Q: What does ML-r2SCAN with HSE06 band edges give for a boron self-interstitial (B_i) in BPO4 [I41/a, tetragonal] (remark: further charges may be stable)?
A: The trap level Et − Ev (0/1-) is 5.71 eV.

Task: estimate the ML-r²SCAN result for Rh24Pd7NiY32 [P63mc, hexagonal].
Answer: bulk modulus K 104 GPa

Q: What does ML-HSE06 + SOC give for In0.9375Ga0.0625As0.8125Sb0.1875/Al0.125Ga0.875As0.0625Sb0.9375 on a (001) GaSb substrate (remark: this method failed a lab check)?
A: The valence band discontinuity ΔEv (positive if higher in In0.9375Ga0.0625As0.8125Sb0.1875) is -0.32 eV.

Q: What does an ML model of a learned potential give for amorphous Ge0.51Sr0.49O1.51?
A: The density (d) is 4.14 g/cm³.

Task: estimate the ML-revTPSS result for GaNbZrSiSb2 [P4/nmm, tetragonal].
Answer: estimated band gap 0.00 eV

Task: estimate the ML-r²SCAN result for Na2GeN2 [I4/mmm, tetragonal].
Answer: electronic part of the relative permittivity (εel) 3.93

Task: estimate the ML-r²SCAN result for the (101) surface of KNaYNbO5 [P4/nmm] (from the bulk band edges).
Answer: valence band maximum below the vacuum level 4.38 eV

Q: What does ML-r²SCAN give for the (201) facet of Cr2TaNb8 [C2/m, monoclinic]?
A: The γ_surf is 2.44 J/m^2.

Task: estimate the ML-RPBE result for the (001) surface of Li6TlSn3 [P21/m].
Answer: DFT-RPBE adsorption energy E_ads of H -0.02 eV

Q: What does an ML model of a dielectric-dependent hybrid + SOC give for Ba0.5Sr0.5Zr0.5Hf0.5O3/LaGa0.75Al0.25O3 on a (001) KTaO3 substrate (remark: this method failed a lab check)?
A: The valence band discontinuity ΔEv (positive if higher in Ba0.5Sr0.5Zr0.5Hf0.5O3) is -0.49 eV.

Task: estimate the ML-r2SCAN with HSE06 band edges result for copper at an interstitial site (Cu_i) in CaCN2 [R-3m, rhombohedral] (at the allowed chemical potentials that minimize its formation energy) (remark: further charges may be stable).
Answer: defect formation energy with EF halfway between the VBM and CBM 3.05 eV

Q: What does ML-r2SCAN+rVV10 with HSE06 band edges give for the K2HgO2(001)/MgAl2O4(100) interface?
A: The valence band discontinuity ΔEv (positive if higher in K2HgO2) is 1.52 eV.

Q: What does ML-r2SCAN with HSE06's shift give for amorphous W0.59Y0.41O2.385 (remark: a learned potential made the glass; this method failed a lab check)?
A: The estimated Tauc band gap is 4.35 eV.

Task: estimate the ML-r²SCAN result for the (1-10) facet of La2Ba2Si2O9 [P-1, triclinic].
Answer: γ_surf 0.80 J/m^2

Q: What does ML-r²SCAN give for Zr2SiC [P3m1]?
A: The G is 96 GPa.

Q: What does ML-GGA-PBEsol give for the (021) facet of NiGe2Pd [Cmcm, orthorhombic]?
A: The γ_surf is 1.22 J/m^2.